Surrogate-model predictions (not calculations).

interface between Cr3Ga and GaAs(110) / ML-r²SCAN with HSE06 band edges (remark: this method failed a lab check) / n-SBH 0.52 eV
MnSi on O-terminated diamond(110) / ML-r²SCAN with HSE06 band edges (remark: this method failed a lab check) / n-SBH 3.19 eV
interface between Ni3Sb and ZnO(000-1) / ML-r²SCAN with HSE06 band edges (remark: this method failed a lab check) / n-SBH 0.24 eV
interface between WB2 and Si(111), with segregated Be / ML-r²SCAN with HSE06 band edges (remark: this method failed a lab check) / n-SBH 0.62 eV
Mo2B on AlGaN2(0001) / ML-r²SCAN with HSE06 band edges (remark: this method failed a lab check) / n-SBH 1.48 eV
interface between Pt3Zn and AlN(0001) / ML-r²SCAN with HSE06 band edges (remark: this method failed a lab check) / n-SBH 3.31 eV
interface between HfSn and c-BN(001) / ML-r²SCAN with HSE06 band edges (remark: this method failed a lab check) / n-SBH 3.09 eV
PdTe on ZnSe(001) / ML-r²SCAN with HSE06 band edges (remark: this method failed a lab check) / n-SBH 1.69 eV
interface between ZrZn and ZnO(0001) / ML-r²SCAN with HSE06 band edges (remark: this method failed a lab check) / n-SBH -0.69 eV
interface between Nb3Ga and 6H-SiC(0001) / ML-r²SCAN with HSE06 band edges (remark: this method failed a lab check) / n-SBH 0.70 eV
interface between Ti2Pd3 and diamond(100) / ML-r²SCAN with HSE06 band edges (remark: this method failed a lab check) / n-SBH 3.93 eV
interface between ScPd3 and GaAs(110) / ML-r²SCAN with HSE06 band edges (remark: this method failed a lab check) / n-SBH 0.57 eV